Approximate values: calculated results with some random noise added.

The value we adopt for the approximate HSE06 hybrid DFT maximum saddle-point energy of jumps in which the solute moves of diffusion of oxygen-site fluorine via oxygen vacancies in rutile germanium dioxide (P4_2/mnm, No. 136, 1+ charge state) is about 3.14 eV.
For a system consisting of diffusion of cobalt-site gold via cobalt vacancies in fluorite-type cobalt disilicide (Fm-3m, No. 225), the approximate r2SCAN meta-GGA maximum saddle-point energy of jumps in which the solute moves is 2.37 eV.
Evaluating the maximum saddle-point energy of jumps in which the solute moves for O migration by the vacancy mechanism in ZnS (F-43m, zinc-blende, on S's site, paired with a vacancy of S, charge +2) with approximate r2SCAN meta-GGA gives about 1.80 eV.
Approximate r2SCAN meta-GGA predicts the maximum saddle-point energy of jumps in which the solute moves for diffusion of aluminum-site gallium via aluminum vacancies in corundum alumina (R-3c, No. 167, 3- charge state) to be about 1.39 eV.
The entry for diffusion of nickel-site titanium via nickel vacancies in orthorhombic nickel monosilicide (Pnma, No. 62) (remark: The lowest form has the vacancy as far from the guest as the definition allows, so they may repel, and be kept together only by the definition) records the approximate r2SCAN meta-GGA maximum saddle-point energy of jumps in which the solute moves as 0.92 eV.
The approximate HSE06 hybrid DFT result for the maximum saddle-point energy of jumps in which the solute moves of Si migration by the vacancy mechanism in GaSb (F-43m, zinc-blende, on Ga's site, paired with a vacancy of Ga, charge -2) is 2.28 eV.
For diffusion of zinc-site silicon via zinc vacancies in zinc selenide (neutral charge state), the maximum saddle-point energy of jumps in which the solute moves at the approximate r2SCAN meta-GGA level of theory is 2.18 eV.
